Estimated by a model fitted to DFT

ML-predicted HSE06 hybrid DFT gives a defect pair of an interstitial H atom and a Li atom occupying an Al lattice site in α-aluminum oxide in R-3c, no. 167 (remark: shallow levels aren't counted) an acceptor ionization energy (−/0) of 1.15 eV.
estimated HSE06 hybrid DFT gives a defect pair of a Ta atom occupying a C lattice site and a H atom occupying a Si lattice site in 4H-silicon carbide a binding energy for H_Si (q = -2) + Ta_C (q = +1) → (H_Si–Ta_C) (q = -1) (positive if bound) of 3.89 eV.
ML-estimated HSE06 hybrid DFT gives a defect pair of an interstitial Cl atom and the Ga vacancy in gallium nitride a binding energy for V_Ga (q = -1) + Cl_i (q = +1) → (V_Ga–Cl_i) (q = 0) (positive if bound) of 3.55 eV.
ML-predicted HSE06 hybrid DFT predicts that interstitial K next to interstitial O in alpha-quartz SiO2 in P3221 (remark: shallow levels aren't counted) has an acceptor ionization energy (−/0) of 3.25 eV.
surrogate HSE06 hybrid DFT predicts that a defect pair of a Na atom occupying a Hf lattice site and a Ge atom occupying a Zr lattice site in monoclinic HZO in Pc, no. 7 (alloy in an ordered configuration) has a binding energy for EF at the CBM (positive if bound) of -0.55 eV.
estimated HSE06 hybrid DFT gives Be on La's site next to Sr on La's site in rhombohedral LaAlO3 in R-3c (remark: shallow levels aren't counted) a donor ionization energy (0/+) of 4.89 eV.
ML-estimated HSE06 hybrid DFT gives Fe on Al's site next to Hf on Al's site in wurtzite AlN in P63mc (remark: shallow levels aren't counted) a double acceptor level (2−/−) above Ev of 5.57 eV.
ML-HSE06 hybrid DFT predicts that a defect pair of a Si atom occupying a Hf lattice site and a P atom occupying a Hf lattice site in orthorhombic hafnia in Pca2_1, no. 29 has a binding energy for P_Hf (q = +1) + Si_Hf (q = +1) + h⁺ → (P_Hf–Si_Hf) (q = +3) (positive if bound) of 0.9 eV.
ML-estimated HSE06 hybrid DFT predicts that I_i diffusion in monoclinic zirconium dioxide in P2_1/c, no. 14 (1- charge state) has a migration barrier of 1.7 eV.
ML-r2SCAN meta-GGA gives vacancy-assisted diffusion of substitutional S on Pt sites in platinum a migration barrier of 0.91 eV.
surrogate HSE06 hybrid DFT predicts that a defect pair of an interstitial Cu atom and a W atom occupying an Y lattice site in cubic yttria in Ia-3, no. 206 has a binding energy for EF at the CBM (positive if bound) of 0.95 eV.
surrogate HSE06 hybrid DFT predicts that a defect pair of an interstitial H atom and an interstitial Cu atom in β-gallium(III) oxide has a binding energy for neutral defects (positive if bound) of 1.01 eV.
ML-predicted HSE06 hybrid DFT predicts that a defect pair of a S atom occupying an O lattice site and a Be atom occupying a Zn lattice site in zinc oxide has a binding energy for Be_Zn (q = +1) + S_O (q = 0) → (Be_Zn–S_O) (q = +1) (positive if bound) of 0.49 eV.
ML-predicted r2SCAN meta-GGA gives Sn_i diffusion in fluorite-type calcium fluoride in Fm-3m, no. 225 (2+ charge state) a migration barrier of 1.68 eV.
ML-predicted r2SCAN meta-GGA gives As_i diffusion in bixbyite scandia in Ia-3, no. 206 (1+ charge state) a migration barrier of 1.26 eV.
ML-predicted r2SCAN meta-GGA gives vacancy-assisted diffusion of substitutional Si on Ga sites in gallium antimonide (2- charge state) a migration barrier of 1.85 eV.